Crystal, Space group, Method, Small-sphere absorption in water over the 700–1350 nm range [μm²/μm³]
TiZn2Ga, Amm2, ML-r2SCAN meta-GGA, 5.70
Ag1 Pd4 Pt4, #139, ML-r2SCAN meta-GGA, 2.54